Neural-network predictions:

crystal; symmetry; theory; result
Ti15In6Te3Ru6Pt4; Pmmm; ML-r2SCAN meta-GGA; colour CIELAB (L*) 78.4
LaAlC; Pmm2; ML-r2SCAN+rVV10; hydrostatic bulk modulus 79 GPa
Re(0001)/BaO-terminated BaTiO3(001) (cubic perovskite type) stack; -; ML-r2SCAN+rVV10; spacing 3.33 Å
V4SiTe4S4; F-43m; ML-r2SCAN meta-GGA; size of the spin polarisation at Fermi level 52.4 %
Ba5Y3Se8; R-3m; ML-r2SCAN+rVV10; rms Fermi velocity 6.51 ×10⁵ m/s
CaGdCr3Sb4O14; R32; ML-r2SCAN+U and HSE06; largest shear d 10.8 pC/N
B4C2SeO; I-4; ML-r2SCAN meta-GGA; isochoric specific heat at 298 K 0.589 J/(g K)
Cd3Sn12Te11Se4; P63/m; an ML model of an independent-particle absorption spectrum (r2SCAN, shifted to HSE06's gap); birefringence at 589 nm 0.72